Machine-learning estimates, not calculations

surrogate HSE06 gives a Fe atom occupying a Zr site paired with interstitial Zr in HfZrO4 (Pc) (an ordered alloy) a stabilization energy of the pair in Fe_Zr(-2) + Zr_i(0) → Fe_Zr–Zr_i(-2) of 1.48 eV.

surrogate HSE06 predicts that a Cl_C substitution paired with a Sn_C substitution in 3C-SiC has a binding energy (positive if they attract) (Cl_C(+2) + Sn_C(0) → Cl_C–Sn_C(+2)) of 0.07 eV.